| Crystal | Method | Remark | Separation work [J/m2] |
|---|---|---|---|
| P21/c Ag2SiS3(10-1) on Pnma MoO3(100) | ML-r2SCAN+rVV10 | this method failed a lab check | 0.28 |
| hexagonal CdSe(101̄0)/monoclinic MgMoO₄(110) | ML-r2SCAN+rVV10 | this method failed a lab check | 0.33 |
| cubic FeSi(110)/cubic Cu₃TaS₄(110) | ML-r2SCAN+rVV10 | this method failed a lab check | 1.43 |
| cubic BP(111)B/tetragonal TiAl(110) | ML-r2SCAN+rVV10 | this method failed a lab check | 3.29 |